ML estimates (not calculations):

ML-r2SCAN+rVV10 run on ZnRh2Te4 (Fd-3m) finished: magnetization M = 0.000 μ_B/atom